Estimates for ideal, clean interfaces

ML-predicted r2SCAN+rVV10 predicts that MoB (001) on an YPtSb (100) substrate (remark: this method failed a lab check: work of separation) has a work of separation W$_{sep}$ of 2.2 J/m2.